Machine-learning estimates for known or invented materials (not calculations):

Cl in Ti at 550 K by ML-r2SCAN meta-GGA => free energy change per solute atom on segregation from the bulk to grain boundaries -0.4 eV
tetragonal SrIr<sub>4</sub>Sn<sub>6</sub> [#121], paired Sr-on-Sn and Sn-on-Sr antisites, charge: 0 by ML-r2SCAN meta-GGA => defect formation energy E<sub>form</sub> of a closely spaced antisite pair 2.4 eV
triclinic U<sub>3</sub>Co<sub>9</sub>Si<sub>2</sub>Se<sub>4</sub>Br<sub>6</sub>Cl<sub>12</sub> [#1] by ML-r²SCAN+rVV10 => shear modulus of elasticity 10 GPa
LaPtSi2 [Fddd], (134) surface by ML-r2SCAN meta-GGA => meta-GGA (r2SCAN) adsorption energy for *O -2.0 eV